# Machine-learning estimates

Task: estimate the ML-r2SCAN with HSE06's shift result for glassy 67.8ZnO–13.5Al₂O₃–15.2WO₃–3.5In₂O₃ (mol%) (remark: a learned potential made the glass; this method failed a lab check).
Answer: estimated Tauc gap 3.68 eV